# Neural-network predictions for materials that may not exist (not simulated directly)

At the ML-r2SCAN meta-GGA level, amorphous B58Ni17W16Co9 (remark: a learned potential made the glass) shows an energy of formation of 0.0 eV/atom. At the ML-RPBE level, tetragonal Y4GaNi9Te5S4 (114) (space group I-4m2) shows a RPBE adsorption energy of H of -0.4 eV.